Machine-learning estimates, not calculations

silicon, In_Si-Be_i pair by estimated HSE06 => binding energy when E_F lies at the conduction band's bottom 0.27 eV